Values estimated by a neural network for possibly hypothetical materials.

amorphous B53Y26Si21 oxide / ML-r2SCAN+rVV10 (remark: a learned potential made the glass) / gravimetric density: 3.14 g cm⁻³
glassy As43Ge36Se21 / ML-r2SCAN+rVV10 (remark: a learned potential made the glass) / gravimetric density: 4.88 g cm⁻³
amorphous Si68Ge32 oxynitride with 30% N / ML-r2SCAN+rVV10 (remark: a learned potential made the glass) / gravimetric density: 3.08 g cm⁻³
amorphous Si28Ge27Ga20Te25 / ML-r2SCAN+rVV10 (remark: a learned potential made the glass) / gravimetric density: 4.80 g cm⁻³
amorphous Zr90Na10 oxide / ML-r2SCAN+rVV10 (remark: a learned potential made the glass) / gravimetric density: 5.30 g cm⁻³
melt-quenched amorphous Co28Fe54W10P8 / ML-r²SCAN (remark: a learned potential made the glass) / gravimetric density: 9.34 g cm⁻³
melt-quenched amorphous Co73Hf7B17Si3 / ML-r²SCAN (remark: a learned potential made the glass) / gravimetric density: 9.15 g cm⁻³
glassy Si0.88Zr0.12O1.042N0.639 / ML-r2SCAN+rVV10 (remark: a learned potential made the glass) / gravimetric density: 2.97 g cm⁻³
glassy Al0.88La0.12O0.704N0.531 / ML-r2SCAN+rVV10 (remark: a learned potential made the glass) / gravimetric density: 3.67 g cm⁻³
amorphous Ag74In26 oxide / ML-r2SCAN+rVV10 (remark: a learned potential made the glass) / gravimetric density: 7.34 g cm⁻³
glassy 35.1Ta2O5–40.5ZrO2–24.3GeO2 (mol%) / ML-r2SCAN+rVV10 (remark: a learned potential made the glass) / gravimetric density: 6.45 g cm⁻³
amorphous Ge5Ca64Se31 / ML-r2SCAN+rVV10 (remark: a learned potential made the glass) / gravimetric density: 2.69 g cm⁻³
glassy Ge23Te42Ga35 / ML-r2SCAN+rVV10 (remark: a learned potential made the glass) / gravimetric density: 5.39 g cm⁻³
amorphous Si57La35Ti8 oxide / ML-r2SCAN+rVV10 (remark: a learned potential made the glass) / gravimetric density: 4.09 g cm⁻³
glassy Sb27As27Se46 / ML-r2SCAN+rVV10 (remark: a learned potential made the glass) / gravimetric density: 5.04 g cm⁻³
glassy 38.2In2O3–47.3SnO2–7.6Al2O3–6.9Lu2O3 (mol%) / ML-r2SCAN+rVV10 (remark: a learned potential made the glass) / gravimetric density: 6.75 g cm⁻³